# Neural-network predictions for known or invented materials (not first-principles results)

At the ML model of a learned potential level, amorphous S81Ta19 oxynitride with 14% N shows a density of 3.80 g/cm³.
At the ML model of a learned potential level, melt-quenched amorphous Y/Sr-doped SiO2 (15 cation % Y and 3 cation % Sr) shows a density of 2.66 g/cm³.
According to an ML model of a learned potential, amorphous As66Al28Y6 oxynitride with 26% N has a density of 3.93 g/cm³.
At the ML model of a learned potential level, amorphous gallium-antimony (87 at.% Ga and 13 at.% Sb) shows a density of 4.95 g/cm³.
According to an ML model of a learned potential, melt-quenched amorphous Al-Si-Ti-O (cation ratio Al:Si:Ti = 46:31:23) has a density of 2.85 g/cm³.
At the ML model of a learned potential level, melt-quenched amorphous gallium-germanium-silicon-sulfur (7 at.% Ga, 19 at.% Ge, 19 at.% Si and 55 at.% S) shows a density of 2.49 g/cm³.
According to an ML model of a learned potential, melt-quenched amorphous germanium-antimony-selenium-sulfur (22 at.% Ge, 19 at.% Sb, 56 at.% Se and 3 at.% S) has a density of 4.60 g/cm³.
According to an ML model of a learned potential, amorphous Ti72La28 oxynitride with 35% N has a density of 5.08 g/cm³.
According to an ML model of a learned potential, melt-quenched amorphous Mg-Si-Ta-O (cation ratio Mg:Si:Ta = 50:42:8) has a density of 3.26 g/cm³.
At the ML model of a learned potential level, amorphous Ge20Si23Se24Te33 shows a density of 4.22 g/cm³.
At the ML model of a learned potential level, melt-quenched amorphous Mg-Al-Si-O (cation ratio Mg:Al:Si = 66:23:11) shows a density of 2.86 g/cm³.
At the ML model of a learned potential level, melt-quenched amorphous germanium-silicon-sulfur (20 at.% Ge, 37 at.% Si and 43 at.% S) shows a density of 2.56 g/cm³.
At the ML model of a learned potential level, melt-quenched amorphous germanium-silicon-sulfur (9 at.% Ge, 8 at.% Si and 83 at.% S) shows a density of 1.99 g/cm³.
At the ML model of a learned potential level, melt-quenched amorphous Ta-Y-Si-Sc-O (cation ratio Ta:Y:Si:Sc = 44:30:21:5) shows a density of 5.71 g/cm³.
According to an ML model of a learned potential, melt-quenched amorphous gallium-germanium-tellurium-sulfur (5 at.% Ga, 16 at.% Ge, 35 at.% Te and 44 at.% S) has a density of 3.99 g/cm³.
At the ML model of a learned potential level, melt-quenched amorphous germanium-arsenic-tellurium-selenium (44 at.% Ge, 17 at.% As, 23 at.% Te and 16 at.% Se) shows a density of 5.00 g/cm³.